Surrogate-model predictions for known or invented materials (not simulated directly).

Within ML-r2SCAN+rVV10, a bilayer of NaBr(H2O)2 (remark: this method failed a lab check) is found to have a work of separation of 0.389 J/m².
bilayer NiS was studied in ML-r2SCAN+rVV10 (remark: this method failed a lab check), where its work of separation equals 0.454 J/m².
Within ML-r2SCAN+rVV10, a bilayer of As2SeO6 (remark: this method failed a lab check) is found to have a work of separation of 0.372 J/m².
bilayer SiAs was studied in ML-r2SCAN+rVV10 (remark: this method failed a lab check), where its work of separation equals 0.257 J/m².
a bilayer of VSn2Te3 was studied in ML-r2SCAN+rVV10 (remark: this method failed a lab check), where its work of separation equals 0.363 J/m².
a bilayer of FeO(OH) was studied in ML-r2SCAN+rVV10 (remark: this method failed a lab check), where its work of separation equals 0.912 J/m².
Within ML-r2SCAN+rVV10, a bilayer of LaCoTe2 (remark: this method failed a lab check) is found to have a work of separation of 0.342 J/m².
bilayer AgSe2Br was studied in ML-r2SCAN+rVV10 (remark: this method failed a lab check), where its work of separation equals 0.287 J/m².